1. CsKH$_2$ in No. 166: ML-r²SCAN hole effective mass in the ab plane 1.12 m0